Estimated by a model fitted to DFT

| Crystal | Method | Remark | Work of separation [J/m²] |
|---|---|---|---|
| P6_3/mmc Ta2GaC (0001)/P-1 Mg2V2O7 (001) | surrogate r2SCAN+rVV10 | this method failed a lab check: work of separation | 2.13 |